{"compound": "Ti8Ag6Te2Rh3", "space_group": "P4/mmm, No. 123", "method": "ML-DFT (r2SCAN)", "reflectance (450 nm) [%]": 48}
{"compound": "Sr2NbPt4Ga3", "space_group": "P-4m2, No. 115", "method": "ML-DFT (r2SCAN)", "reflectance (450 nm) [%]": 50}
{"compound": "La4Sc2GeTe3C2", "space_group": "C2/m, No. 12", "method": "ML-DFT (r2SCAN)", "reflectance (450 nm) [%]": 35}
{"compound": "ThNiSb", "space_group": "P6_3/mmc, No. 194", "method": "ML-DFT (r2SCAN)", "reflectance (450 nm) [%]": 42}
{"compound": "Sc4Cu7Ni2SnPt2", "space_group": "R-3m, No. 166", "method": "ML-DFT (r2SCAN)", "reflectance (450 nm) [%]": 50}
{"compound": "Co12GaB5", "space_group": "Immm, No. 71", "method": "ML-DFT (r2SCAN)", "reflectance (450 nm) [%]": 52}
{"compound": "Si5Bi", "space_group": "P6/mmm", "method": "ML-DFT (r2SCAN)", "reflectance (450 nm) [%]": 53}
{"compound": "Ta3Be2GaC", "space_group": "P3m1, No. 156", "method": "ML-DFT (r2SCAN)", "reflectance (450 nm) [%]": 47}